* Ra2TeS (space group No. 166), vacant S site: ML-HSE06 (remark: further charges may be stable) transition level above valence band (+1/0) 2.5 eV
* Li3SrCuN2 (space group No. 74), S substitutional on N: ML-HSE06 (remark: further charges may be stable) transition level above valence band (+1/0) 1.4 eV